# Estimates from a network trained on simulations for possibly hypothetical materials (not first-principles results)

Cs4CdBeSn2Te8 (P42/nnm)
functional: ML-r2SCAN+rVV10
bulk modulus B: 19.6 GPa